Calculated results with some random noise added

- polar orthorhombic HfO$_2$ (space group Pca2$_1$, No. 29), nearest-neighbor O$_{\mathrm{i}}$–Ti$_{\mathrm{Hf}}$ pair: approximate HSE06 (remark: the host may rearrange around O_i(+2)) binding energy (positive if they attract) (Ti_Hf(0) + O_i(+2) → Ti_Hf–O_i(+2)) 0.35 eV